At the ML-DFT-r2SCAN level, Mg2 Zn1 Zr2 (#139) shows an absorption of a small sphere in water (400 to 700 nm) of 14 μm²/μm³. At the ML-r2SCAN+rVV10 level, La1 P1 Sm1 Sr1 (#8) shows a lowest plasmon of 11 eV. According to ML-r2SCAN+U, Cl6 Rb1 Sc1 V1 (#163) has a hole mass (in the ab plane) of 41 m_e. According to ML-r2SCAN+U, Mg6 Mn1 O12 (#148) has an estimated gap slope with log volume of -0.2 eV.